| compound | space group | theory | ⟨ħω_LO⟩ [meV] |
|---|---|---|---|
| monoclinic Ba2CaTeO6 | P2_1/c | ML-r2SCAN meta-GGA | 52 |